compound  space group  functional  workfunction [eV]
TaIrCu (011) surface  Imm2  ML-r2SCAN  4.6
ScCuIn (110) surface  Cmcm  ML-r²SCAN+rVV10  4.0